Values estimated by a neural network for known or invented materials (not first-principles results):

ML-r2SCAN with HSE06's shift run on Mo3Si2 glass (2.598 g/cc) (remark: a learned potential made the glass; this method failed a lab check) finished: refractive index at 633 nm = 2.69
ML-r2SCAN with HSE06's shift run on hafnium-nitrogen glass (79 at.% Hf and 21 at.% N, 2.550 g/cc) (remark: a learned potential made the glass; this method failed a lab check) finished: refractive index at 633 nm = 2.618
ML-r2SCAN with HSE06's shift run on Mg/In-doped ZnO glass (17 cation % Mg and 7 cation % In) (remark: a learned potential made the glass; this method failed a lab check) finished: refractive index at 633 nm = 2.023
ML-r2SCAN with HSE06's shift run on amorphous Lu64La36 oxide (remark: a learned potential made the glass; this method failed a lab check) finished: refractive index at 633 nm = 2.025
ML-r2SCAN with HSE06's shift run on Zn-In-Hf-Ga-O glass (cation ratio Zn:In:Hf:Ga = 62:16:13:9) (remark: a learned potential made the glass; this method failed a lab check) finished: refractive index at 633 nm = 2.042
ML-r2SCAN with HSE06's shift run on La-Zr-Ti-Si-O glass (cation ratio La:Zr:Ti:Si = 38:29:24:9) (remark: a learned potential made the glass; this method failed a lab check) finished: refractive index at 633 nm = 2.096
ML-r2SCAN with HSE06's shift run on amorphous Si65Ta35 oxide (remark: a learned potential made the glass; this method failed a lab check) finished: refractive index at 633 nm = 1.676
ML-r2SCAN with HSE06's shift run on (Al0.64La0.36)2O3 glass (remark: a learned potential made the glass; this method failed a lab check) finished: refractive index at 633 nm = 1.828
ML-r2SCAN with HSE06's shift run on Si19.7Al18.5Y3.8O28.4N29.6 glass (remark: a learned potential made the glass; this method failed a lab check) finished: refractive index at 633 nm = 1.883
ML-r2SCAN with HSE06's shift run on Ge-Zn-Ti-O glass (cation ratio Ge:Zn:Ti = 50:33:17) (remark: a learned potential made the glass; this method failed a lab check) finished: refractive index at 633 nm = 1.897
ML-r2SCAN with HSE06's shift run on amorphous Ti87Zn13 oxide (remark: a learned potential made the glass; this method failed a lab check) finished: refractive index at 633 nm = 2.399
ML-r2SCAN with HSE06's shift run on amorphous In66Hf24Zn7Ga3 oxide (remark: a learned potential made the glass; this method failed a lab check) finished: refractive index at 633 nm = 2.083
ML-r2SCAN with HSE06's shift run on Sc-Hf-O glass (cation ratio Sc:Hf = 51:49) (remark: a learned potential made the glass; this method failed a lab check) finished: refractive index at 633 nm = 2.096
ML-r2SCAN with HSE06's shift run on amorphous Fe50Si50 oxynitride with 50% N (remark: a learned potential made the glass; this method failed a lab check) finished: refractive index at 633 nm = 2.059
ML-r2SCAN with HSE06's shift run on Si21.8B15.1O56.8N6.3 glass (remark: a learned potential made the glass; this method failed a lab check) finished: refractive index at 633 nm = 1.504
ML-r2SCAN with HSE06's shift run on amorphous Pb61Bi20S19 oxide (remark: a learned potential made the glass; this method failed a lab check) finished: refractive index at 633 nm = 2.177